| crystal | symmetry | case | theory | result |
|---|---|---|---|---|
| HfSn15S32 | R-3m | - | ML-r2SCANh | density 4.37 g/cm³ |
| Ni3VTe2S2 | Cmm2 | - | ML-r²SCAN | magnetic transition temperature from mean-field theory (MFT) 282 K |
| Sr3MgAs6O18I2 | P3 | - | ML-HSE06 | estimated smallest direct band-gap energy Eg,dir 3.37 eV |
| HfScGa | P4/nmm | - | ML-r²SCAN | C12 87 GPa |
| MnPd3Cu2 | Cmmm | - | ML-r²SCAN | absorption cross section per particle volume (C_abs/V) for a small sphere immersed in water, 700 to 1350 nm 4.64 μm²/μm³ |
| YTe2MoN | Ama2 | - | ML-r²SCAN | mass-specific isochoric heat capacity at 298 K 0.247 kJ/(kg K) |
| MgAl2GeP4Rh2O19 | C2 | - | ML-r2SCAN shifted to the HSE06 gap | estimated absorption onset relative to the band gap 0.133 eV |
| In3Ga3Sb | R-3 | - | ML-r²SCAN | ρ × λ (worst axis) 15.1 ×10⁻¹⁶ Ω m² |
| CuGa5Te8 | P-42m | - | ML-r2SCAN shifted to the HSE06 gap + spin-orbit coupling | n at 589 nm 3.71 |
| Pb3Cu8O16 | P-4 | - | ML-r²SCAN | cohesive energy 3.87 eV/atom |
| TlInBrCl | R3m | - | ML-r2SCAN+rVV10 shifted to the HSE06 gap | η_max of an ideal 0.5 μm thick solar cell (direct transitions only) 11.5 % |
| Cs2RbFeI5F | Cm | - | ML-r2SCAN+U | density 3.99 g/cm³ |
| MgGeF6 | R-3 | at a temperature of 300 K | ML-r2SCAN+U | median τ of heat-carrying phonons 7.0 ps |
| Pt4GeB3 | Pmmm | - | ML-r²SCAN | Debye temperature (ΘD) 271 K |
| NaN | Pnma | - | ML-r²SCAN | atomic volume 14.0 Å^3/atom |
| Hf4PdCo3 | Pmm2 | - | ML-r²SCAN | reflectance (λ = 550 nm) 53.6 % |